Q: What does ML-DFT-r2SCAN give for Li5Se5Br (space group Pmn21)?
A: The effective mass of electrons is 0.5 m_0.

Task: estimate the ML-r2SCAN+rVV10 with HSE06 band edges result for a nitrogen-on-sulfur substitution (N(S)) in Pd3P2S8 (space group P-3m1) (remark: further charges may be stable).
Answer: charge-state transition level (1+/0) referenced to the VBM 0.3 eV